Surrogate-model predictions

{"compound": "η′-Cu₆Sn₅ (100) deposited on bcc Na (110)", "method": "ML-predicted r2SCAN+rVV10", "ideal work of separation (W_sep) [J/m²]": 1.24}
{"compound": "cubic ScAl₃ (111) deposited on L12 Ni₃Si (111)", "method": "ML-predicted r2SCAN+rVV10", "ideal work of separation (W_sep) [J/m²]": 3.46}
{"compound": "Pm-3m VRh3(111) on R-3m Ge4As2Te7(0001)", "method": "ML-predicted r2SCAN+rVV10", "remark": "this method failed a lab check: work of separation", "ideal work of separation (W_sep) [J/m²]": 2.04}
{"compound": "CsCl-type NdZn (110) deposited on Pu2C3-type Y₂C₃ (110)", "method": "ML-predicted r2SCAN+rVV10", "ideal work of separation (W_sep) [J/m²]": 1.86}
{"compound": "cubic VN (100) deposited on orthorhombic Sr₃P₄ (110)", "method": "ML-predicted r2SCAN+rVV10", "remark": "this method failed a lab check: work of separation", "ideal work of separation (W_sep) [J/m²]": 0.89}
{"compound": "Pnma Sr2Ge(001) on I4/mmm La2O2Te(102)", "method": "ML-predicted r2SCAN+rVV10", "ideal work of separation (W_sep) [J/m²]": 0.73}
{"compound": "cubic HfRu (110) deposited on orthorhombic Ir₂Si (100)", "method": "ML-predicted r2SCAN+rVV10", "ideal work of separation (W_sep) [J/m²]": 4.61}
{"compound": "chalcopyrite CuInTe₂ (110) deposited on orthorhombic InS (010)", "method": "ML-predicted r2SCAN+rVV10", "ideal work of separation (W_sep) [J/m²]": 0.61}
{"compound": "fcc Ni (100) deposited on perovskite YScO₃ (001)", "method": "ML-predicted r2SCAN+rVV10", "remark": "this method failed a lab check: work of separation", "ideal work of separation (W_sep) [J/m²]": 1.85}
{"compound": "trigonal Sc₂C (0001) deposited on cubic K₂PtCl₆ (111)", "method": "ML-predicted r2SCAN+rVV10", "remark": "this method failed a lab check: work of separation", "ideal work of separation (W_sep) [J/m²]": 3.02}
{"compound": "Pmmn Ag3Sn(100) on P-3m1 CaO2H2(0001)", "method": "ML-predicted r2SCAN+rVV10", "remark": "this method failed a lab check: work of separation", "ideal work of separation (W_sep) [J/m²]": 0.35}
{"compound": "cubic AlAs (100) deposited on orthorhombic Sr₃Sn₂O₇ (100)", "method": "ML-predicted r2SCAN+rVV10", "ideal work of separation (W_sep) [J/m²]": 1.5}
{"compound": "Fm-3m Ac(111) on P63/mmc Er(0001)", "method": "ML-predicted r2SCAN+rVV10", "ideal work of separation (W_sep) [J/m²]": 1.87}
{"compound": "CsCl-type TmTl (110) deposited on orthorhombic MgTe₂O₅ (001)", "method": "ML-predicted r2SCAN+rVV10", "remark": "this method failed a lab check: work of separation", "ideal work of separation (W_sep) [J/m²]": 2.29}
{"compound": "P4/nmm BaZrN2(001) on Fm-3m NaI(100)", "method": "ML-predicted r2SCAN+rVV10", "ideal work of separation (W_sep) [J/m²]": 0.33}
{"compound": "tetragonal SrS₂ (112) deposited on tetragonal AgYTe₂ (100)", "method": "ML-predicted r2SCAN+rVV10", "ideal work of separation (W_sep) [J/m²]": 0.42}
{"compound": "tetragonal Ir₃Si (110) deposited on orthorhombic Ta₃N₅ (001)", "method": "ML-predicted r2SCAN+rVV10", "remark": "this method failed a lab check: work of separation", "ideal work of separation (W_sep) [J/m²]": 3.08}
{"compound": "Pd (001) in contact with LiCl (001) (rock salt type)", "method": "ML-predicted r2SCAN+rVV10", "remark": "this method failed a lab check: a work of adhesion's change between two substrates", "separation work [J/m²]": 0.61}
{"compound": "hexagonal NbSe₂ (0001) deposited on tetragonal MgF₂ (110)", "method": "ML-predicted r2SCAN+rVV10", "remark": "this method failed a lab check: work of separation", "ideal work of separation (W_sep) [J/m²]": 0.25}
{"compound": "rutile RuO₂ (100) deposited on antifluorite K₂S (110)", "method": "ML-predicted r2SCAN+rVV10", "remark": "this method failed a lab check: work of separation", "ideal work of separation (W_sep) [J/m²]": 0.92}
{"compound": "C15 NdMg₂ (110) deposited on cubic TiNiSn (110)", "method": "ML-predicted r2SCAN+rVV10", "remark": "this method failed a lab check: work of separation", "ideal work of separation (W_sep) [J/m²]": 2.69}
{"compound": "cubic RhSi (110) deposited on cubic BP (110)", "method": "ML-predicted r2SCAN+rVV10", "remark": "this method failed a lab check: work of separation", "ideal work of separation (W_sep) [J/m²]": 2.3}
{"compound": "P21/c Pt5Se4(001) on Fm-3m Ni(110)", "method": "ML-predicted r2SCAN+rVV10", "ideal work of separation (W_sep) [J/m²]": 2.31}
{"compound": "Pt(111) on BaO-ended BaZrO3(001) (cubic perovskite structure)", "method": "ML-predicted r2SCAN+rVV10", "remark": "this method failed a lab check: a work of adhesion's change between two substrates", "separation work [J/m²]": 1.05}